Surrogate-model predictions

| Crystal | Symmetry | System | Theory | Remark | Result |
|---|---|---|---|---|---|
| tetragonal ZrO2 | - | mobile interstitial B carrying total charge -1 | surrogate HSE06 | - | long-range migration barrier 1.71 eV |
| wurtzite AlN | - | Ca on Al's site next to In on Al's site | surrogate HSE06 | shallow levels aren't counted | ε(+1/0) above the valence band maximum 0.49 eV |
| WS2 | - | As interstitial with charge -1, bulk 2H | ML-predicted r2SCAN | - | rate-limiting migration barrier 0.9 eV |
| beta-Si3N4 | P63/m | nearest-neighbor pair of a Lu atom occupying a Si site and Al on the Si site | estimated HSE06 | shallow levels aren't counted | position of the +1/0 level above the VBM 0.11 eV |
| β-Ga2O3 | - | Ca occupying one Ga site next to the Se_O substitutional defect | estimated HSE06 | shallow levels aren't counted | +1/-1 level, VBM-referenced 2.01 eV |
| zinc-blende AlAs | F-43m | nearest-neighbour configuration of an interstitial Cr atom and the K-on-Al substitution | ML-estimated HSE06 | - | binding energy of the +1 complex 1.03 eV |
| InGaZnO4 | P2/m | Be_Zn-Si_In pair, an ordered alloy | ML-estimated HSE06 | - | binding energy of the complex formed via Be_Zn(0) + Si_In(+1) → Be_Zn–Si_In(+1) 0.1 eV |
| wurtzite GaN | - | complex of Al in place of one Ga atom and a P_Ga substitution | ML-predicted HSE06 | - | binding energy (positive if they attract) (between neutral defects) 0.1 eV |
| zinc-blende ZnS | F-43m | one Ge atom in place of a host Zn atom directly beside one C atom in an interstitial position | ML-predicted HSE06 | - | binding energy in the neutral charge state 1.49 eV |
| rutile SnO2 | - | complex of an In atom occupying a Sn site and Te at an O site | ML-estimated HSE06 | - | fixed-charge binding energy (q = +1) 1.36 eV |
| monoclinic HfO2 | - | complex of Na on the Hf site and Si substituting for Hf | ML-estimated HSE06 | - | binding energy of the complex formed via Na_Hf(+1) + Si_Hf(0) → Na_Hf–Si_Hf(+1) 1.44 eV |
| α-quartz SiO2 | - | Zr_Si substitution paired with a C_i interstitial | ML-estimated HSE06 | - | complex binding energy for total charge -1 1.1 eV |
| bulk 2H-MoS2 | - | single O interstitial next to the In_Mo substitutional defect | ML-predicted HSE06 | - | binding energy (positive if they attract) (In_Mo(-1) + O_i(0) → In_Mo–O_i(-1)) 0.01 eV |
| Si2N2O | Cmc21 | La substituting for Si immediately neighbouring Ti on the Si sublattice | ML-predicted HSE06 | - | binding energy associated with La_Si(-1) + Ti_Si(-2) → La_Si–Ti_Si(-3) -0.76 eV |
| β-SiC | - | Ge_Si-Sr_Si pair | estimated HSE06 | shallow levels aren't counted | 0/-1 ionization level above the VBM 1.07 eV |
| TiO2 | - | As(O) diffusing via V(O) with charge +1, rutile | surrogate HSE06 | - | migration energy 1.83 eV |
| α-quartz GeO2 | P3121 | Mn_Ge-V_O pair | surrogate HSE06 | - | fixed-charge binding energy for Mn_Ge(0) + v_O(+2) → Mn_Ge–v_O(+2) 0.71 eV |
| diamond | - | N on C's site next to interstitial Cr | ML-estimated HSE06 | - | charge-neutral pair binding energy 3.58 eV |
| α-Al2O3 | - | nearest-neighbor pair of interstitial Cu and Fe substituting for Al | ML-estimated HSE06 | - | pair binding energy (Fe_Al(+1) + Cu_i(+2) → Fe_Al–Cu_i(+3)) -0.15 eV |
| diamond cubic Si | - | Pd on Si's site next to interstitial Li | ML-predicted HSE06 | - | binding energy with the Fermi level at the conduction band's bottom 0.9 eV |
| B4 ZnO | - | nearest-neighbour configuration of the Ta_Zn substitutional defect and a single N atom replacing O | ML-HSE06 | shallow levels aren't counted | location of ε(+2/+1) above the valence band edge 2.34 eV |
| zinc-blende InP | - | complex of an In vacancy and a C_i interstitial | ML-HSE06 | - | binding energy with pair and constituents neutral 3.24 eV |
| zinc-blende GaAs | - | Cu-on-Ga substitution with substitutional Mn on the Ga site as its nearest neighbour | ML-predicted HSE06 | - | pair binding energy at total charge 0 0.32 eV |
| bixbyite Y2O3 | - | substitutional Ag on the Y site and the Fe interstitial side by side | ML-predicted HSE06 | shallow levels aren't counted | +3/+2 charge-state transition energy above the VBM 0.2 eV |
| hafnon, HfSiO4 | - | S at a site normally held by O and a single Al atom replacing Si on neighbouring sites | ML-HSE06 | shallow levels aren't counted | +5/+3 thermodynamic level (from VBM) 0.64 eV |
| h-BN | - | 1NN complex of the I-on-N substitution with one Co atom in an interstitial position | ML-predicted HSE06 | shallow levels aren't counted | location of ε(0/-1) above the valence band edge 4.95 eV |
| zinc-blende SiGe | F-43m | platinum in place of one germanium atom next to the germanium vacancy, an ordered alloy | ML-predicted HSE06 | shallow levels aren't counted | thermodynamic charge transition level (-1/-2) from the valence band 0.65 eV |
| germanium | - | Zn on Ge's site next to interstitial K | estimated HSE06 | - | binding energy evaluated at the conduction band's bottom 0.71 eV |
| Hf0.5Zr0.5O2 in hafnia's polar orthorhombic form, with Hf and Zr in alternate (001) planes | - | substitutional Sr on the Zr sublattice next to a H interstitial | ML-predicted HSE06 | - | binding energy (positive if they attract) (Fermi level at the host's own trapped hole's level) -0.08 eV |
| zinc-blende GaP | F-43m | S substituting for P as a nearest neighbour of an interstitial Cl atom | surrogate HSE06 | - | energy gain upon S_P(+1) + Cl_i(+1) → S_P–Cl_i(+2) -0.24 eV |
| litharge-type SnO | - | F_O-Sc_Sn pair | surrogate HSE06 | shallow levels aren't counted | +2/0 level, VBM-referenced 0.04 eV |
| hexagonal La2O3 | P-3m1 | single Ba atom replacing La as a nearest neighbour of Si at a site normally held by La | ML-HSE06 | - | binding energy of the neutral pair 4.58 eV |